A fitted model's guesses for possibly hypothetical materials

Task: estimate the ML-r2SCAN+rVV10 with HSE06 band edges result for a film of NdPt2 (100) [Fd-3m] on AlN (10-10) [P6_3mc] (remark: this method failed a lab check; 4f levels left out).
Answer: barrier height Φ_Bn 3.08 eV

Q: What does ML-r2SCAN+rVV10 give for RbBaVS4 (rubidium barium vanadium sulfide) (P2_1/m, monoclinic) (remark: without LO-TO splitting)?
A: The highest-frequency Γ mode without LO–TO splitting is 500 cm^-1.

Q: What does ML-r2SCAN give for the (10-14) surface of NaScSe2 (sodium scandium selenide) (R-3m, rhombohedral)?
A: The VBM depth below vacuum is 5.27 eV.

Q: What does ML-r2SCAN+rVV10 give for amorphous Si29Se66S5 (remark: a learned potential made the glass)?
A: The formation energy E_f is -0.36 eV/atom.

Task: estimate the ML-r2SCAN+rVV10 result for Sr2Ag2SeS2 (C2/m, monoclinic).
Answer: formation energy from the elements -1.41 eV/atom

Task: estimate the ML-r2SCAN result for the Sn_Y + Y_Sn antisite pair in Y-Co-Sn compound Y2CoSn3 (Cm, monoclinic) (charge: 0).
Answer: defect formation energy E_form of a closely spaced antisite pair 2.07 eV

Task: estimate the ML-r2SCAN, quasi-harmonic to first order result for Lu2NbVO6 (lutetium niobium vanadium oxide) (R3, rhombohedral).
Answer: r2SCAN-calculated average linear thermal expansivity at room temperature 5.8 ×10⁻⁶ K⁻¹

Task: estimate the ML-r2SCAN result for In5GaS6 (indium gallium sulfide) (P2_1/m, monoclinic).
Answer: formation energy from the elements -0.65 eV/atom

Q: What does ML-r2SCAN+rVV10 give for the CaPdF6 (11-20) [R-3]/GaAs (100) [F-43m] interface (remark: this method failed a lab check)?
A: The interface separation energy is 1.89 J m-2.

Q: What does ML-r2SCAN give for Sc3V2AgPd3 (Fmmm)?
A: The K_0 is 112 GPa.

Q: What does ML-r2SCAN+U give for V2WSe3O15 (Cmmm)?
A: The shear modulus μ is 44.2 GPa.

Q: What does ML-r2SCAN+rVV10 give for CuAu (101) on top of TaC (110) (rock salt structure) (remark: this method failed a lab check)?
A: The work of interfacial separation per unit area is 3.22 J m-2.